A fitted model's guesses for known or invented materials:

ML-r2SCAN with HSE06's shift gives amorphous Y89La11 oxide (remark: a learned potential made the glass; this method failed a lab check) a predicted optical band gap (Tauc) of 5.18 eV.